# Predictions of a model fitted to DFT for known or invented materials (not simulated directly)

ML-r²SCANh predicts that BaIn2F6 (space group Imma) has a heat of formation of -3.07 eV per atom.